AgTaO₃–BaSnO₃ heterointerface on a (001) PbZr₀.₅Hf₀.₅O₃ substrate
functional: an ML model of a dielectric-dependent hybrid+SOC
remark: this method failed a lab check
electron barrier from the first layer into the second: -1.0 eV